{"formula": "Ga (010)/Na₂O (111) interface", "xc": "ML-r²SCAN+rVV10", "remark": "this method failed a lab check", "work of interfacial separation per unit area [J/m2]": 0.46}